# Predictions of a model fitted to DFT for possibly hypothetical materials (not calculations)

tetragonal ScK3P2O8 (space group P4122, no. 91)
functional: ML-r2SCAN meta-GGA
remark: without LO-TO splitting
highest zone-center phonon frequency: 1134 cm⁻¹

amorphous Y58Zn42 oxide
functional: ML-r2SCAN+rVV10
remark: a learned potential made the glass
density: 5.30 g/cm³

orthorhombic LaCu2O4 (space group Pmm2, no. 25)
functional: ML-r2SCAN meta-GGA
estimated band gap: 0.07 eV

Fm-3m Fe3Al(110) on Pnma NaMgF3(010)
functional: ML-r2SCAN+rVV10
remark: this method failed a lab check
work of separation: 0.66 J/m²

monoclinic SrKBP2O8 (space group Cc, no. 9)
functional: ML-r2SCAN meta-GGA
mean electron effective mass: 0.54 electron masses

Mn12Co3Bi4N2 (space group R-3m)
functional: ML-r2SCAN meta-GGA
estimated band gap: 0.00 eV

amorphous Si76Y16Cr8 oxynitride with 53% N
functional: ML-r2SCAN meta-GGA
remark: a learned potential made the glass
static dielectric constant: 9.7

tetragonal LiNaSe (space group P4/nmm, no. 129)
functional: ML-r2SCAN meta-GGA
shear modulus: 22.2 GPa

orthorhombic TlBi2AsO7 (space group Imma, no. 74)
functional: ML-HSE06 hybrid DFT
estimated band gap: 1.81 eV

hexagonal CrMgB4 (space group P6/mmm, no. 191)
functional: ML-r2SCAN meta-GGA
plasma frequency: 3.19 eV

CoZn3 (space group Pm-3)
functional: ML-PBEsol + SOC
resistivity at 300 K: 45.1 μΩ cm

monoclinic V2Ti3O11 (space group C2/c, no. 15), (110) surface plane, from the bulk band edges
functional: ML-HSE06 hybrid DFT
ionization potential: 8.90 eV

hexagonal Sc2SbN (space group P63/mmc, no. 194), neutral vacancy on the nitrogen sublattice, N-rich
functional: ML-r2SCAN meta-GGA
formation energy: 4.57 eV

orthorhombic Al2YLaO6 (space group Pmc21, no. 26), at 300 K
functional: ML-r2SCAN meta-GGA
isotopically pure lattice thermal conductivity: 7.6 W/(m K)

SrZn2P2 (0001) (P-3m1) on a Si (111) (Fd-3m) substrate, lattice match 3
functional: ML-r2SCAN+rVV10 with HSE06 band edges
valence offset (film less substrate): -0.10 eV

VP4 contact to Si (111)
functional: ML-r2SCAN meta-GGA
interface energy: 1.05 J/m²

Re (0001) (P63/mmc)/In6S7 (001) (P21/m) stack
functional: ML-r2SCAN+rVV10 with HSE06 band edges
remark: this method failed a lab check
electron barrier: 0.05 eV

Fm-3m Rh(100) on P21/c Pb2O3(10-1)
functional: ML-r2SCAN+rVV10 with HSE06 band edges
remark: this method failed a lab check
electron barrier: 0.42 eV

W18ReS35 (space group P3m1)
functional: ML-r2SCAN+rVV10
mean electron effective mass: 1.90 electron masses

monoclinic Na3EuP2O8 (space group C2/m, no. 12)
functional: ML-r2SCAN meta-GGA
estimated band gap: 0.49 eV

tetragonal YScSi3AgIr2 (space group P-4m2, no. 115)
functional: ML-r2SCAN meta-GGA
estimated band gap: 0.00 eV

tetragonal RuCoGa6Zn3La6Ba (space group I4/mmm, no. 139)
functional: ML-r2SCAN meta-GGA
estimated band gap: 0.00 eV

GaN (110) (F-43m) on a MoSe2 (0001) (P63/mmc) substrate
functional: ML-r2SCAN+rVV10 with HSE06 band edges
valence offset (film less substrate): -1.04 eV

hexagonal Nb8K3O21 (space group P63/mcm, no. 193)
functional: ML-HSE06 hybrid DFT
estimated band gap: 0.00 eV

Al-terminated Ti2AlN (0001)–Rh (001) interface
functional: ML-r2SCAN+rVV10
remark: this method failed a lab check
work of separation: 5.47 J/m²

Mg14NiVO16 (space group Pmmm), temperature: 300
functional: ML-r2SCAN meta-GGA
mean lattice thermal conductivity with one isotope of each element at 300 K by the Boltzmann equation in r2SCAN: 36 W/(m K)

Tl3ZnCl5 (space group I4/mcm), neutral Tl vacancy, Tl-rich
functional: ML-r2SCAN+rVV10
formation energy: 2.86 eV

amorphous Sr46Al41Hf13 oxide
functional: ML-r2SCAN+rVV10
remark: a learned potential made the glass
formation energy: -3.33 eV/atom

orthorhombic Ta2Se (space group Pbcm, no. 57), (001) surface plane
functional: an ML model of the study of adsorption in HSE06+D4 (starting from r2SCAN's structures)
adsorption energy of H by HSE06+D4: -0.88 eV

Hf2Zr8SnSb5 (space group I422), (100) surface
functional: an ML model of the study of adsorption in HSE06+D4 (starting from r2SCAN's structures)
adsorption energy of H2O by HSE06+D4: -1.36 eV

orthorhombic GaLa3Te6 (space group Cmc21, no. 36), vacancy on the tellurium sublattice
functional: ML-HSE06 hybrid DFT
remark: further charges may be stable
transition level above valence band (+1/0): 1.44 eV

MgCoCr4O8 (space group F-43m)
functional: ML-r2SCAN+U
hole mass: 6.2 m_e